Learned estimates of DFT results for real and hypothetical materials (not simulated directly)

According to ML-r2SCAN+rVV10, amorphous Co78Zr12Mg10 oxide (remark: a learned potential made the glass) has a Young's modulus of 114 GPa.

At the ML-HSE level, tetragonal SrLi14Ge3S9 [I-42m, #121] shows an electronic permittivity of 5.2.

According to ML-r²SCAN, V4SiTe6Se2 [P-1] has a phonon-limited resistivity at 300 K of 192 μΩ cm.

At the ML-HSE level, trigonal scandium indium phosphide ScIn7P8 [P3m1, #156] shows a predicted band gap of 1.9 eV.